# ML estimates for known or invented materials (not first-principles results)

RbCo2PdBr8 [R-3]; ML-r²SCAN+U+rVV10; density: 4.66 g/cm³
SbS [P-3m1]; ML-r²SCAN+rVV10; vibrational free energy (1000 K): -454 meV/atom
Zr6Cu3Te2O8 [P63/mmc]; ML-vdW-DF-cx; states at Fermi level: 0.213 per eV per atom
Cs2CaH4 [Pnma]; ML-r2SCAN meta-GGA; estimated gap slope with log volume: 0.30 eV
NaCl-type protactinium mononitride; ML-r2SCAN meta-GGA; permittivity at 633 nm (ε1): -5.2
Ac2Te3O12 [Pbcn]; ML-r2SCAN meta-GGA; strongest infrared line's intensity: 1705 km/mol
Mg2Ni2Hg [C2/c]; ML-r2SCAN meta-GGA; lowest plasmon: 11.5 eV
MgTm4Pd [C2/m]; ML-r2SCAN meta-GGA; universal anisotropy index: 0.59
Cs2PbAs2O6 [P-3m1]; ML-r2SCAN meta-GGA; zero point energy: 50.6 meV/atom
MgAs2 [I4122], Pb-for-As substitution (Pb(As)); ML-r²SCAN with HSE06 band edges (remark: further charges may be stable); transition level below conduction band (+1/0): 0.97 eV
NaLiSn2N2 [Pmc21]; ML-r²SCAN+rVV10; mean sound speed: 2.80 km/s
SrLa3CaCoO8 [Amm2]; ML-r²SCAN+U; density: 6.14 g/cm³
CdZn4Te4S [Imm2]; ML-r²SCAN+rVV10 and r²SCAN; hole polaron mass: 0.42 m_e
Ag2InGaO4 [P-3m1]; ML-r²SCAN+U; estimated gap slope with log volume: -2.41 eV
Sn2Ge4PbSe7 [P63mc]; ML-r²SCAN+rVV10; transverse sound speed: 1.81 km/s
B5As3Te3 [Cc]; ML-r²SCAN+rVV10; cohesive energy: 4.30 eV/atom
Li2CdSiSe4 [Pc]; ML-r2SCAN meta-GGA; Young's modulus: 40.0 GPa
Rb2Sn2GeTe3AsPd4 [P1]; ML-r2SCAN meta-GGA; unscreened plasma energy of free electrons: 2.28 eV
Pd(001) deposited on MoSi2(001) (molybdenum disilicide type); ML-r²SCAN+rVV10; spacing: 1.65 Å
Ru(0001) deposited on NiGe(210) (MnP type); ML-r²SCAN+rVV10 (remark: this method failed a lab check); contact angle: 88 degrees
Mn3Ru [I4/mmm]; ML-r2SCAN meta-GGA; reflectance (633 nm): 59.0 %
Ti6AlMg2 [P-62m]; ML-r2SCAN meta-GGA; sunlight absorbed by an opaque piece: 42.2 %
Ra4Pt5Cd [C2/m]; ML-r2SCAN meta-GGA; volume: 28.9 Å³ per atom
Hf6CO [C2/m]; ML-r2SCAN meta-GGA; interband ε2 (1.5 eV): 21.1